At the ML-DFT (r2SCAN) level, HfIn$_{2}$O$_{6}$ [#162] shows an ab-plane hole mass of 4.3 m_e.

At the ML-r2SCAN+rVV10 shifted to the HSE06 gap level, Ti$_{3}$(BO$_{3}$)$_{4}$ [#148] shows a refractive index at a wavelength of 589 nm of 2.18.

According to ML-r2SCAN+rVV10 with HSE06 band edges, tetragonal Ta$_{2}$Ni(211) deposited on tetragonal SnO$_{2}$(110) (remark: this method failed a lab check) has a Φ$_{Bp}$ of 3.34 eV.

At the ML-DFT (r2SCAN) level, TaV$_{2}$Ga$_{3}$Fe$_{3}$Ru$_{3}$ [#216] shows a Debye temperature from the mean phonon frequency of 386 K.

At the ML-r2SCAN+rVV10 and r2SCAN level, PrLuSe$_{3}$ [#63] shows a mean longitudinal optical phonon energy of 23.7 meV.

At the ML-r2SCAN+rVV10 level, IrZn$_{2}$Sb [#31] shows an atomic volume of 17.4 Å³/atom.

According to ML-DFT (r2SCAN), Cu3GeTe2S2 [C2] has a bulk-to-shear modulus ratio of 2.61.

At the ML-DFT (r2SCAN) level, KHg$_{2}$AlTe$_{4}$ [#23] shows an atomic volume of 35.6 Å³/atom.

At the ML-r2SCAN+rVV10 level, ThPbBi [I4/mmm] shows an average interband ε₂ between 800 and 2500 nm of 24.3.

According to ML-DFT (r2SCAN), Lu$_{5}$Pb$_{3}$Ge [#12] has an interband part of Im ε(ω) at a photon energy of 1 eV of 24.0.

According to ML-r2SCAN+rVV10, a cubic HfIr$_{3}$(100)/rhombohedral InF$_{3}$(01$\bar{1}$2) junction has an interface dipole Δ of -1.21 eV.

According to ML-r2SCAN+rVV10 with HSE06 band edges, orthorhombic Ta$_{3}$N$_{5}$(110) with an orthorhombic CaZrO$_{3}$(100) overlayer has an E$_{c}$(film) - E$_{c}$(substrate) of 1.27 eV.